Estimates for ideal, clean interfaces

Task: estimate the ML-estimated r²SCAN+rVV10 result for P63/mmc YSF(0001) on I-42d CuGaSe2(110).
Answer: work per unit area to separate the interface into two free surfaces 0.32 J m⁻²

Task: estimate the ML-estimated r²SCAN+rVV10 result for a P63/mmc Ti(0001)/R-3 ZnGeO3(0001) stack (remark: this method failed a lab check: work of separation).
Answer: work per unit area to separate the interface into two free surfaces 2.46 J m⁻²

Q: What does ML-estimated r²SCAN+rVV10 give for Fm-3m Co2MnGa(100) on Pmc21 InGaN2(100) [wurtzite (11-20)] (remark: this method failed a lab check: work of separation)?
A: The work per unit area to separate the interface into two free surfaces is 3.08 J m⁻².

Task: estimate the ML-estimated r²SCAN+rVV10 result for a P63/mmc Os(10-10)/Pbcn W2C(101) stack.
Answer: work per unit area to separate the interface into two free surfaces 5.24 J m⁻²

Task: estimate the ML-estimated r²SCAN+rVV10 result for I41/amd Sn(100) on P63mc ZnS(10-10) [4H polytype] (remark: this method failed a lab check: work of separation).
Answer: work per unit area to separate the interface into two free surfaces 0.53 J m⁻²

Task: estimate the ML-estimated r²SCAN+rVV10 result for Pm-3n Mo3Ga(110) on I4/mcm CoSn2(101).
Answer: work per unit area to separate the interface into two free surfaces 3.28 J m⁻²

Q: What does ML-estimated r²SCAN+rVV10 give for P63/mmc Co(10-10) on P63/mmc BN(0001) (remark: this method failed a lab check: work of separation)?
A: The work per unit area to separate the interface into two free surfaces is 0.51 J m⁻².

Task: estimate the ML-estimated r²SCAN+rVV10 result for an I41/amd Sn(110)/Pnma P2O5(100) stack (remark: this method failed a lab check: work of separation).
Answer: work per unit area to separate the interface into two free surfaces 0.24 J m⁻²